Rough figures, taken from calculations and perturbed at random

| compound | space group | system | method | remark | result |
|---|---|---|---|---|---|
| beta-Ga2O3 | C2/m | In on Ga's site next to Zr on Ga's site | approximate HSE06 | - | complex binding energy for total charge +1 -0.34 eV |
| monoclinic HfO2 | - | oxygen vacancy beside aluminum in place of one hafnium atom | approximate HSE06 | - | pair binding energy at total charge -2 -0.57 eV |
| 4H-SiC | - | interstitial N next to interstitial N | approximate HSE06 | N_i can rearrange into a lower defect | binding energy (positive if they attract) (N_i(-1) + N_i(-1) → N_i–N_i(-2)) 0.9 eV |
| hafnon, HfSiO4 | - | Al-on-Si substitution paired with a vacancy left by a missing O atom at nearest-neighbour distance | approximate HSE06 | - | binding energy of the +2 complex 1.12 eV |